Estimates for ideal, clean interfaces

Formula; Theory; Remark; Separation work [J m-2]
LiZn (111)/Pd13Te3 (111) interface; surrogate r²SCAN+rVV10; -; 3.1
MnSb (10-10)/ScAlN2 (110) [wurtzite (10-10)] interface; surrogate r²SCAN+rVV10; this method failed a lab check: work of separation; 1.2